# Predictions of a model fitted to DFT for known or invented materials (not simulated directly)

ML-HSE06 hybrid DFT run on distrontium germanide in No. 62 finished: electronic permittivity = 11.9
ML-r2SCAN with HSE06's shift run on amorphous Ge0.72S0.28 (remark: a learned potential made the glass; this method failed a lab check) finished: predicted Tauc gap = 0.50 eV